Values estimated by a neural network for materials that may not exist.

With ML-r2SCAN, we obtain for CrPdIrO6 [P-31c, no. 163] (remark: without LO-TO splitting) a maximum zone-center phonon frequency (no LO-TO splitting) of 661 cm⁻¹.
With ML-r2SCAN, we obtain for Ca3SnGePb3S4O4 [P1, no. 1] an incompressibility of 39.6 GPa.
With ML-r2SCAN, we obtain for CaV4O6 [Cmcm, no. 63] an enthalpy of formation of -2.67 eV per atom.
With ML-r2SCAN, we obtain for MgNpAsPbO6 [C2, no. 5] a conduction-band effective mass of 4.6 m_e.
With ML-r2SCAN+rVV10, we obtain for Ce2GeBr2 [R-3m, no. 166] an estimated VBM–CBM gap of 0.19 eV.
With ML-r2SCAN+rVV10, we obtain for HgGaTeBr [P-43n, no. 218] a conduction-band effective mass of 0.239 m_e.
With ML-r2SCAN with HSE06 band edges, we obtain for a N vacancy (V_{N}) in Li8N2Se [I41md, no. 109] (remark: further charges may be stable) a transition level ε(+1/0) measured from the VBM of 2.97 eV.
With ML-HSE06, we obtain for Sr on N's site in C11H10N2O2 [P21] (remark: further charges may be stable) a transition level ε(+1/0) measured from the VBM of 1.67 eV.
Calculations on amorphous Zr29S44Te27 with ML-r2SCAN (remark: a learned potential made the glass) yield a low-frequency dielectric constant of 22.3.
With ML-DD-RSH-CAM, we obtain for Ge on P's site in AuPO4 [C2/c] (remark: further charges may be stable) a transition level ε(0/-1) measured from the VBM of 2.40 eV.
Calculations on the Er5Ti2Al13(115) surface [P4/mmm, no. 123] with ML-r2SCAN yield a surface energy of 1.39 J/m².
With ML-r2SCAN, we obtain for NaScS2 [I41/amd, no. 141] an ε_elec from r2SCAN of 5.85.